compound	symmetry	case	method	remark	result
lanthanum indium tungsten oxide La₉In₃W₂O₂₄	R-3	-	ML-r2SCAN+rVV10	-	formation energy -3.20 eV per atom
KWH₂Cl₈	P-1	-	ML-r2SCAN+rVV10	-	hole mass 7.6 m_e
K₆Ce₃Mg₃GeSe₁₅	P1	-	ML-r2SCAN+rVV10	-	mean electron effective mass 35 electron masses
NiAl (110)/Zr-terminated Zr₂SnC (0001) (211 MAX structure) interface	-	-	ML-r2SCAN+rVV10	this method failed a lab check	work of separation 3.85 J/m²
P₇H₃SeO₁₁	Pbca	-	ML-HSE06+D3	-	predicted band gap 5.01 eV
Y4Pd9Al24	C2/m	(001) surface	ML-RPBE	-	adsorption energy of H by RPBE -0.28 eV
amorphous Si47Fe27Li26 oxide	-	-	ML-r2SCAN meta-GGA	a learned potential made the glass	static dielectric constant 7.05
Cu₂MgSiTe₄	I-42m	-	ML-r2SCAN+rVV10, quasi-harmonic to first order	-	mean linear thermal expansion at 300 K by r2SCAN 8.2 10⁻⁶/K